Estimates for ideal, clean interfaces

ML-estimated r2SCAN+rVV10 run on orthorhombic Sr2Sn(100) on rhombohedral GaBO3(10-14) finished: interfacial work of separation = 1 J/m2
ML-estimated r2SCAN+rVV10 run on cubic LuMg(100) on ZrSi2-type HfGe2(001) finished: interfacial work of separation = 2.8 J/m2
ML-estimated r2SCAN+rVV10 run on hexagonal NbB2(0001) on hexagonal Ho(10-11) finished: interfacial work of separation = 4.2 J/m2
ML-estimated r2SCAN+rVV10 run on CsCl-type TbZn(100) on cubic GaAs(100) (remark: this method failed a lab check: work of separation) finished: interfacial work of separation = 3 J/m2
ML-estimated r2SCAN+rVV10 run on rhombohedral Sb2Te2Se(0001) on zinc-blende ZnTe(111)A finished: interfacial work of separation = 0.3 J/m2
ML-estimated r2SCAN+rVV10 run on CsCl-type TmTl(110) on cubic CoAl(110) finished: interfacial work of separation = 2.7 J/m2
ML-estimated r2SCAN+rVV10 run on fcc Al(100) on rhombohedral CdCN2(01-12) (remark: this method failed a lab check: work of separation) finished: interfacial work of separation = 0.7 J/m2
ML-estimated r2SCAN+rVV10 run on tetragonal ZrH2(101) on monoclinic TiS3(001) (remark: this method failed a lab check: work of separation) finished: interfacial work of separation = 2.1 J/m2
ML-estimated r2SCAN+rVV10 run on fluorite CaF2(111) on hexagonal Si3N4(0001) finished: interfacial work of separation = 2 J/m2
ML-estimated r2SCAN+rVV10 run on tetragonal FePd(001) on MAX-phase Ti2AlN(10-10) finished: interfacial work of separation = 3.7 J/m2
ML-estimated r2SCAN+rVV10 run on bcc Mo(100) on monoclinic MgWO4(010) (remark: this method failed a lab check: work of separation) finished: interfacial work of separation = 1.4 J/m2
ML-estimated r2SCAN+rVV10 run on γ′-Cu3Al(100) on tetragonal HfO2(100) (remark: this method failed a lab check: work of separation) finished: interfacial work of separation = 1.3 J/m2